Estimates, from a fitted model

Columns: ML-estimated fundamental band gap [eV]; ML-estimated highest phonon frequency [THz]
CuGa<sub>2</sub>O<sub>4</sub>, 2.66 22
Cs<sub>2</sub>SnI<sub>4.25</sub>Br<sub>1.75</sub>, 1.44 5.6
Sc<sub>0.74</sub>Al<sub>0.26</sub>N, 1.91 20
K0.08Rb0.92SnI3 [Pnma], 1.73 3.9
As<sub>1.92</sub>Sb<sub>0.08</sub>O<sub>3</sub>, 3.80 25
Lu<sub>0.8</sub>Er<sub>0.2</sub>VO<sub>4</sub>, 3.68 27
AuIn<sub>4.9</sub>Ga<sub>0.1</sub>Se<sub>8</sub>, 1.16 7.4
La<sub>0.3</sub>Y<sub>0.7</sub>H<sub>3</sub>, 2.32 47
ErF2.25Br0.75, 6.35 15
Ag<sub>0.98</sub>Cs<sub>0.02</sub>GaS<sub>2</sub> [I-42d], 2.70 11
Cs<sub>2</sub>CuCl<sub>2.32</sub>Br<sub>1.68</sub>, 1.95 9.1
YH2SCl3O3, 5.15 74
SnS1.17Se0.83, 1.71 9.7
Sr<sub>0.1</sub>Ca<sub>0.9</sub>Se, 3.92 6.6
Cd<sub>0.4</sub>Hg<sub>0.6</sub>K<sub>4</sub>P<sub>2</sub>, 1.40 11
HgCuP<sub>3</sub>S<sub>6</sub>, 1.93 18
CsSr<sub>0.2</sub>Sn<sub>1.8</sub>Br<sub>5</sub>, 3.16 5.4
Ba0.06Sr0.94S, 4.20 6.7
H<sub>9</sub>ReZn, 4.70 67
Na<sub>0.37</sub>K<sub>0.63</sub>AsSe<sub>2</sub>, 1.90 8.4
Ir0.3Rh0.7SbYO4Br, 1.63 21
BaAl<sub>1.8</sub>Ga<sub>0.2</sub>B<sub>2</sub>O<sub>7</sub>, 5.90 40
Pr<sub>2</sub>SrCs<sub>4</sub>Br<sub>12</sub>, 5.03 5.4
BiOBr<sub>0.4</sub>I<sub>0.6</sub>, 1.83 14
EuNaSbS<sub>3</sub>, 1.59 9.5
In<sub>0.45</sub>Cd<sub>0.68</sub>Sb<sub>0.32</sub>Te<sub>0.55</sub>, 0.81 5.2
Zn<sub>2</sub>NCl<sub>0.94</sub>O<sub>0.06</sub>, 3.20 20
InLi<sub>5</sub>Se<sub>4</sub> [P2<sub>1</sub>/m], 2.87 12
In<sub>0.85</sub>Ga<sub>0.15</sub>As, 0.50 7.2
NiSO<sub>3</sub>, 3.79 32
RbNbSe<sub>1.84</sub>Fe<sub>0.16</sub>O<sub>7</sub>, 3.02 28
InTaSe<sub>4</sub>, 0.90 7.7